Surrogate-model predictions for known or invented materials (not calculations)

Formula	Space group	System	Method	Remark	Acceptor ionization energy (0/−1) [eV]
Ba3Si2As4	C2/c	As vacancy	ML-r2SCAN with HSE06 band edges	further charges may be stable	1.45